Crystal & Functional & Density [g/cm³] \\
\hline
glassy As0.75S0.25 & an ML model of a learned potential & 3.95 \\
amorphous Si20Ga7Se51Te22 & an ML model of a learned potential & 3.94 \\
amorphous Si60Ta21Sc19 oxynitride with 9% N & an ML model of a learned potential & 3.71 \\
glassy Ge39Se51Si10 & an ML model of a learned potential & 4.29 \\
glassy Si0.59La0.41O1.795 & an ML model of a learned potential & 4.11 \\
amorphous Ge16As23Ga6Se55 & an ML model of a learned potential & 4.32 \\
glassy Sc0.54Si0.25Al0.21O1.625 & an ML model of a learned potential & 3.25 \\
glassy Al0.57Ge0.43OxNy (N/(N+O) = 0.22) & an ML model of a learned potential & 3.46 \\
glassy Si15Te85 & an ML model of a learned potential & 5.14 \\
amorphous Ge44Sb5S32Te19 & an ML model of a learned potential & 4.37 \\
glassy Si0.39Ta0.34Al0.27OxNy (N/(N+O) = 0.29) & an ML model of a learned potential & 4.71 \\
glassy Si0.84La0.16OxNy (N/(N+O) = 0.29) & an ML model of a learned potential & 3.26 \\